Properties predicted by machine learning (not first-principles results):

[ML-HSE06+SOC] Ga0.5In0.5As/In0.25Al0.75As0.75Sb0.25 heterostructure, (001) orientation, at the in-plane lattice constant of In0.375Al0.625Sb (remark: this method failed a lab check): electron barrier from In0.5Ga0.5As into In0.25Al0.75As0.75Sb0.25 = 0.88 eV
[ML-r²SCAN+rVV10] H22C23N4O4 (space group P21/c): modulus of elasticity in shear = 5.6 GPa
[ML-r²SCAN with HSE06's shift] amorphous Ge57Ti24Si19 oxide (remark: a learned potential made the glass; this method failed a lab check): estimated Tauc band gap = 4.90 eV
[ML-r²SCAN with HSE06's shift] glassy 74.2SiO2-25.8Ta2O5 (mol%) (remark: a learned potential made the glass; this method failed a lab check): estimated Tauc band gap = 5.19 eV